ZnxCd1−xSe (x = 0.375)/InxAl1−xAs (x = 0.875) interface on InP(001) by ML-HSE06 + SOC (remark: this method failed a lab check) -> valence band offset ΔEv (positive if lower in In0.875Al0.125As) -0.84 eV
Cd0.625Mg0.375S0.4375Se0.5625/Al0.625Ga0.375As0.8125Sb0.1875 interface on GaSb(001) by ML-HSE06 + SOC (remark: this method failed a lab check) -> valence band offset ΔEv (positive if lower in Al0.625Ga0.375As0.8125Sb0.1875) -1.42 eV
In0.125Al0.75Ga0.125As/Zn0.5625Mg0.4375S0.625Se0.375 interface on Si0.25Ge0.75(001) by ML-HSE06 + SOC (remark: this method failed a lab check) -> valence band offset ΔEv (positive if lower in Zn0.5625Mg0.4375S0.625Se0.375) 1.41 eV
GaAs1−xSbx (x = 0.375)/Al0.75Ga0.25As0.6875Sb0.3125 interface on GaAs0.625Sb0.375(001) by ML-HSE06 + SOC (remark: this method failed a lab check) -> valence band offset ΔEv (positive if lower in Al0.75Ga0.25As0.6875Sb0.3125) 0.40 eV
GaAs/Al0.1875Ga0.8125As0.1875P0.8125 on ZnSe(001) by ML-HSE06 + SOC (remark: this method failed a lab check) -> valence band offset ΔEv (positive if lower in Al0.1875Ga0.8125As0.1875P0.8125) 0.36 eV
GaAs/GaAs0.625P0.375 on Al0.9375Ga0.0625As(001) by ML-HSE06 + SOC (remark: this method failed a lab check) -> valence band offset ΔEv (positive if lower in GaAs0.625P0.375) 0.09 eV
ZnS0.125Te0.875/AlAs0.5Sb0.5 on ZnTe(001) by ML-HSE06 + SOC (remark: this method failed a lab check) -> valence band offset ΔEv (positive if lower in AlAs0.5Sb0.5) -0.19 eV
Al0.1875Ga0.8125As0.125Sb0.875/In0.6875Al0.3125As0.8125Sb0.1875 on GaAs0.625P0.375(110) by ML-HSE06 + SOC (remark: this method failed a lab check) -> valence band offset ΔEv (positive if lower in In0.6875Al0.3125As0.8125Sb0.1875) 0.55 eV
In0.125Ga0.875As0.8125P0.1875/In0.0625Al0.9375As on In0.25Ga0.75P(001) by ML-HSE06 + SOC (remark: this method failed a lab check) -> valence band offset ΔEv (positive if lower in In0.0625Al0.9375As) 0.46 eV
GaAs1−xSbx (x = 0.75)/InxAl1−xAs (x = 0.0625) interface on In0.535Al0.465As(001) by ML-HSE06 + SOC (remark: this method failed a lab check) -> valence band offset ΔEv (positive if lower in In0.0625Al0.9375As) 1.03 eV
Al0.3125Ga0.6875As0.5Sb0.5/In0.25Al0.75As0.6875Sb0.3125 interface on InP(001) by ML-HSE06 + SOC (remark: this method failed a lab check) -> valence band offset ΔEv (positive if lower in In0.25Al0.75As0.6875Sb0.3125) 0.27 eV
AlxGa1−xN (x = 0.0625)/InxAl1−xN (x = 0.0625) interface on GaN(10−10) by ML-HSE06 + SOC (remark: this method failed a lab check) -> valence band offset ΔEv (positive if lower in In0.0625Al0.9375N) 0.50 eV
InxAl1−xP (x = 0.8125)/In0.875Al0.125As0.1875P0.8125 interface on In0.5625Al0.4375As(001) by ML-HSE06 + SOC (remark: this method failed a lab check) -> valence band offset ΔEv (positive if lower in In0.875Al0.125As0.1875P0.8125) -0.08 eV
Si1−xGex (x = 0.90625)/Si1−xGex (x = 0.59375) interface on Si0.25Ge0.75(110) by ML-HSE06 + SOC (remark: this method failed a lab check) -> valence band offset ΔEv (positive if lower in Si0.40625Ge0.59375) 0.28 eV
GaN/Mg0.0625Zn0.9375O on GaN(0001) by ML-HSE06 + SOC (remark: this method failed a lab check) -> valence band offset ΔEv (positive if lower in Mg0.0625Zn0.9375O) -0.05 eV
MgSe/Al0.625Ga0.375As0.4375Sb0.5625 interface on In0.4375Ga0.5625As(001) by ML-HSE06 + SOC (remark: this method failed a lab check) -> valence band offset ΔEv (positive if lower in Al0.625Ga0.375As0.4375Sb0.5625) -2.19 eV